Estimated by a model fitted to DFT

* P63/mmc Ti2AlC(0001) on Pnma MgB4(001): ML-estimated r²SCAN+rVV10 (remark: this method failed a lab check: work of separation) work of separation 4.79 J/m²
* rhombohedral CuInO2 (01-12) deposited on orthorhombic BaZnOS (110): ML-estimated r²SCAN+rVV10 work of separation 1.49 J/m²
* tetragonal Ti5Si4 (001) deposited on cubic AuZn (100): ML-estimated r²SCAN+rVV10 work of separation 3.01 J/m²
* Fm-3m Au(111) on Im-3m Na(110): ML-estimated r²SCAN+rVV10 work of separation 1.66 J/m²
* cubic ScNiSb (110) deposited on cubic NdPdBi (110): ML-estimated r²SCAN+rVV10 work of separation 1.86 J/m²
* cubic Co2FeAl (100) deposited on orthorhombic SrNbO3 (010): ML-estimated r²SCAN+rVV10 work of separation 4.1 J/m²
* Ni (111)/Y2SiO5 (001): ML-estimated r²SCAN+rVV10 (remark: this method failed a lab check: a work of adhesion's change between two substrates) work of separation 1.18 J/m²
* cubic ZrC (100) deposited on tetragonal FePt (101): ML-estimated r²SCAN+rVV10 work of separation 2.45 J/m²
* hexagonal ZrB2 (0001) deposited on orthorhombic Y4C5 (010): ML-estimated r²SCAN+rVV10 work of separation 4.05 J/m²
* W (110)/Li2CO3 (001): ML-estimated r²SCAN+rVV10 (remark: this method failed a lab check: a work of adhesion's change between two substrates) work of separation 0.47 J/m²
* rhombohedral Ga2O3 (0001) deposited on trigonal AlAsO4 (0001): ML-estimated r²SCAN+rVV10 work of separation 1.85 J/m²
* cubic FeRh (100) deposited on cubic NbN (100): ML-estimated r²SCAN+rVV10 work of separation 3.65 J/m²
* hexagonal Nb2AlC (0001) deposited on cubic ZrRh3 (110): ML-estimated r²SCAN+rVV10 work of separation 5.44 J/m²
* hexagonal TaS2 (0001) deposited on tetragonal Pb2ZrTiO6 (100) [perovskite (110)]: ML-estimated r²SCAN+rVV10 (remark: this method failed a lab check: work of separation) work of separation 0.56 J/m²
* Bi (0001)/Nb2C (01−12): ML-estimated r²SCAN+rVV10 (remark: this method has passed no lab check, and failed one on pairs that react) work of separation 1.89 J/m²
* cubic Pd (110) deposited on cubic InAs (110): ML-estimated r²SCAN+rVV10 (remark: this method failed a lab check: work of separation) work of separation 2.63 J/m²
* hexagonal Pd2Ge (11-21) deposited on cubic K2O (110): ML-estimated r²SCAN+rVV10 (remark: this method failed a lab check: work of separation) work of separation 1.35 J/m²
* C2/c LiTa3O8(110) on R3m GeTe(11-20): ML-estimated r²SCAN+rVV10 work of separation 0.43 J/m²
* rhombohedral MgAl2Se4 (0001) deposited on orthorhombic SrGd2O4 (100): ML-estimated r²SCAN+rVV10 work of separation 0.27 J/m²
* tetragonal Ba3In2O6 (001) deposited on tetragonal CuGaS2 (110): ML-estimated r²SCAN+rVV10 work of separation 0.54 J/m²
* cubic MgAg (110) deposited on cubic Nb (110): ML-estimated r²SCAN+rVV10 work of separation 3.05 J/m²
* tetragonal NbPd3 (101) deposited on rhombohedral RbSmSe2 (10-14): ML-estimated r²SCAN+rVV10 (remark: this method failed a lab check: work of separation) work of separation 1.79 J/m²
* P21/m HfTe3(001) on Pa-3 PtP2(100): ML-estimated r²SCAN+rVV10 (remark: this method failed a lab check: work of separation) work of separation 0.56 J/m²
* tetragonal Ba2CaWO6 (001) deposited on cubic ScNiBi (100): ML-estimated r²SCAN+rVV10 work of separation 1.62 J/m²
* C2/m CoGe(001) on Pm-3m CuAu3(100): ML-estimated r²SCAN+rVV10 work of separation 2.92 J/m²
* I4/mcm W2B(001) on Pca21 CoAsS(010): ML-estimated r²SCAN+rVV10 (remark: this method failed a lab check: work of separation) work of separation 3.7 J/m²
* hexagonal MgB2 (10-11) deposited on orthorhombic Co2Si (001): ML-estimated r²SCAN+rVV10 work of separation 3.17 J/m²
* orthorhombic Sr2GeSe4 (010) deposited on monoclinic InTaO4 (110): ML-estimated r²SCAN+rVV10 work of separation 1.02 J/m²
* cubic Mo (111) deposited on cubic Li3Sb (111): ML-estimated r²SCAN+rVV10 (remark: this method failed a lab check: work of separation) work of separation 1.98 J/m²
* orthorhombic FeP2 (001) deposited on orthorhombic Sr2Sn (100): ML-estimated r²SCAN+rVV10 work of separation 1.76 J/m²
* Sr (001)/YSi (111): ML-estimated r²SCAN+rVV10 (remark: this method has passed no lab check, and failed one on pairs that react) work of separation 1.08 J/m²
* Ni (001)/B-terminated TaB2 (0001): ML-estimated r²SCAN+rVV10 (remark: this method has passed no lab check, and failed one on pairs that react) work of separation 4.69 J/m²